Properties predicted by machine learning for real and hypothetical materials (not simulated directly).

a-Zn–Hf–O–N (29.7 at.% Zn, 16 at.% Hf, 39.7 at.% O and 14.7 at.% N); ML-r²SCAN+rVV10 (remark: a learned potential made the glass); mass density (ρ) 7.4 g/cm3
IrNiZr metallic glass (atomic ratio Ir:Ni:Zr = 56:26:18); ML-DFT-r2SCAN (remark: a learned potential made the glass); mass density (ρ) 14.5 g/cm3
a-AsTeSe (atomic ratio As:Te:Se = 5:43:52); ML-r²SCAN+rVV10 (remark: a learned potential made the glass); mass density (ρ) 5.0 g/cm3
a-Ta17.9Pb15.1Nb2.1O65; ML-r²SCAN+rVV10 (remark: a learned potential made the glass); mass density (ρ) 7.8 g/cm3
CoZrB metallic glass (atomic ratio Co:Zr:B = 80:6:14); ML-DFT-r2SCAN (remark: a learned potential made the glass); mass density (ρ) 8.4 g/cm3
a-Si19Hf9.7Ge4.7O66.7; ML-r²SCAN+rVV10 (remark: a learned potential made the glass); mass density (ρ) 4.2 g/cm3
WNb metallic glass (atomic ratio W:Nb = 65:35); ML-DFT-r2SCAN (remark: a learned potential made the glass); mass density (ρ) 14.8 g/cm3
amorphous Si82Th10Sr8 oxide; ML-r²SCAN+rVV10 (remark: a learned potential made the glass); mass density (ρ) 3.0 g/cm3
amorphous Al49Si33B18 oxynitride with 50% N; ML-r²SCAN+rVV10 (remark: a learned potential made the glass); mass density (ρ) 2.9 g/cm3
a-La–O–N (41.9 at.% La, 48.8 at.% O and 9.3 at.% N); ML-r²SCAN+rVV10 (remark: a learned potential made the glass); mass density (ρ) 6.1 g/cm3
amorphous Si52Al32B16 oxynitride with 25% N; ML-r²SCAN+rVV10 (remark: a learned potential made the glass); mass density (ρ) 2.6 g/cm3
amorphous P21As61Te18; ML-r²SCAN+rVV10 (remark: a learned potential made the glass); mass density (ρ) 4.7 g/cm3
a-Sn29.3Ca6O64.7; ML-r²SCAN+rVV10 (remark: a learned potential made the glass); mass density (ρ) 6.0 g/cm3
a-NiWBP (atomic ratio Ni:W:B:P = 13:9:56:22); ML-DFT-r2SCAN (remark: a learned potential made the glass); mass density (ρ) 6.4 g/cm3
amorphous Ni37Al42Si21; ML-DFT-r2SCAN (remark: a learned potential made the glass); mass density (ρ) 5.0 g/cm3
amorphous Si58B42 oxide; ML-r²SCAN+rVV10 (remark: a learned potential made the glass); mass density (ρ) 2.1 g/cm3
InLaGa metallic glass (atomic ratio In:La:Ga = 50:38:12); ML-r²SCAN+rVV10 (remark: a learned potential made the glass); mass density (ρ) 6.5 g/cm3
amorphous Ga9Ta8Se83; ML-r²SCAN+rVV10 (remark: a learned potential made the glass); mass density (ρ) 4.7 g/cm3
a-MoSiBN (atomic ratio Mo:Si:B:N = 61:15:3:21); ML-DFT-r2SCAN (remark: a learned potential made the glass); mass density (ρ) 8.3 g/cm3
a-SnGeSbSe (atomic ratio Sn:Ge:Sb:Se = 11:14:13:62); ML-r²SCAN+rVV10 (remark: a learned potential made the glass); mass density (ρ) 4.8 g/cm3
amorphous Ga63Ni16Zr12La9; ML-DFT-r2SCAN (remark: a learned potential made the glass); mass density (ρ) 6.9 g/cm3
a-Hf12.3La11.6Zr11.3O64.7; ML-r²SCAN+rVV10 (remark: a learned potential made the glass); mass density (ρ) 7.1 g/cm3
a-Ge21Zn12.2Ga5O61.8; ML-r²SCAN+rVV10 (remark: a learned potential made the glass); mass density (ρ) 4.7 g/cm3
a-Al13.4Ba12.5Zn11.2B7.6O55.3; ML-r²SCAN+rVV10 (remark: a learned potential made the glass); mass density (ρ) 4.3 g/cm3